A machine-learned model estimated all of the following values to approximate the stated functional; they are not calculations or measurements. Some random noise has been added.

The interfacial work of separation (both surfaces relaxed, impurity retained by the one that binds it more strongly) that ML-estimated r2SCAN assigns to an overlayer of NiAl(110) on ReB2(11-20) (rhenium diboride structure) with a sheet density of 6.7e14 Cl atoms per cm² at the buried interface (remark: not checked against measurements) is 0.4 J/m2.
The ML-estimated r2SCAN prediction for the relaxed work of separation (cost per unit area of detaching the film, with the impurity on the more favourable face) of Li(110)/wurtzite-type AlN(11-20) with Cl at 11.2 atoms per nm² between film and substrate (remark: not checked against measurements) is 1.4 J/m².
ML-estimated r2SCAN+rVV10 | a layer of TiN(001) on a substrate of FeB-type TiB(210) with 1/4 ML of C sandwiched between them (remark: this method has passed no lab check, and failed one on pairs that react) | work of separation after relaxation | about 1.5 J/m2
The ML-estimated r2SCAN+rVV10 result for the work of separation (relaxed separated slabs minus the joined interface, per unit area, with the impurity on its preferred side) of the Ru(0001)/LiTaO3(10-10) (lithium niobate structure) interface after the addition of H at an areal density of 3.6 nm^-2 (remark: this method failed a lab check: a work of adhesion's change between two substrates) is 1.15 J/m2.
Density functional theory with ML-estimated r2SCAN puts the work of separation after relaxation for Na(110) on TiO2-ended cubic perovskite-type SrTiO3(001) with H at a dose of 4.1e14 cm^-2 where the two meet (remark: not checked against measurements) at 1.50 J/m2.
Density functional theory with ML-estimated r2SCAN puts the film-substrate work of separation (including relaxation, with the impurity remaining on the surface where it is more stable) for Tl(0001) on MoSi2(001) (molybdenum disilicide structure) with H at 1/3 monolayer coverage where the two meet (remark: not checked against measurements) at 0.8 J/m².
Based on ML-estimated r2SCAN, the relaxed interfacial work of separation for NiAl(110) on N-ended tungsten carbide-type TaN(10-12) with 8.0 S atoms per square nanometre between them (remark: not checked against measurements) is estimated at 0.7 J/m².
For the relaxed separation work (lower of the values for leaving the impurity on the film or on the substrate) of the K(110)/MnP-type PtSi(210) boundary decorated with Zr at an areal density of 3.7 nm^-2 (remark: not checked against measurements), ML-estimated r2SCAN yields 0.82 J/m2.
The value we adopt for the ML-estimated r2SCAN+rVV10 impurity-modified work of separation of Pd(111) bonded to rock salt-type CaO(110) with S at 9.3 atoms per nm² in between (remark: this method failed a lab check: a work of adhesion's change between two substrates) is about 1.35 J/m2.
Evaluating the work of separation (relaxed, with the impurity staying on whichever surface gives the lower energy) for Bi(0001) on FeB-type TiSi(210) with O at an areal density of 2.7 nm^-2 where the two meet (remark: not checked against measurements) with ML-estimated r2SCAN gives 0.4 J/m².
Entry for a layer of Fe(110) on a substrate of baddeleyite-type ZrO2(001) with 5.6e14 atoms/cm² of Cl sandwiched between them (remark: not checked against measurements): ML-estimated r2SCAN interfacial work of separation = 0.1 J/m².
Note that the ML-estimated r2SCAN+rVV10 separation energy per unit area (after relaxation, impurity kept on the side that minimizes the energy) for Ag(001) bonded to Si-ended V3Si(111) (A15 structure) with an amount of B equivalent to 1/4 ML in between (remark: this method has passed no lab check, and failed one on pairs that react) is 2.2 J/m2.
Evaluating the interfacial work of separation (both surfaces relaxed, impurity retained by the one that binds it more strongly) for NiAl(110) in contact with Si-ended CoSi(111) (FeSi structure) across an interface containing a sheet density of 1.4e15 H atoms per cm² (remark: this method has passed no lab check, and failed one on pairs that react) with ML-estimated r2SCAN+rVV10 gives about 1.5 J/m².
The work of separation (relaxed separated slabs minus the joined interface, per unit area, with the impurity on its preferred side) for Au(001) on TaN-ended ε-Fe2N-type Ta2N(10-11) with F at a coverage of 1.12 ML where the two meet (remark: this method has passed no lab check, and failed one on pairs that react), according to ML-estimated r2SCAN+rVV10, is 0.3 J/m2.
In the case of Mo(110)/TiO2-ended cubic perovskite-type SrTiO3(001) with C at 4.9 atoms per nm² between film and substrate (remark: this method failed a lab check: a work of adhesion's change between two substrates), the impurity-modified work of separation from ML-estimated r2SCAN+rVV10 is about 1.7 J/m².
Question: For the Bi(0001)/Mo-ended MoB2(0001) (rhombohedral MoB2 structure) stack with 7.2 Zr atoms per square nanometre between the layers (remark: this method has passed no lab check, and failed one on pairs that react), what is the work of separation after relaxation in ML-estimated r2SCAN+rVV10? Answer: 2.82 J/m².
If ML-estimated r2SCAN is used for the Sb(0001)/Mo-ended cubic perovskite-type SrMoO3(001) stack with 3.2e14 atoms/cm² of B between the layers (remark: not checked against measurements), the resulting relaxed work of separation (impurity left on the energetically preferred surface) is about 0.7 J/m².
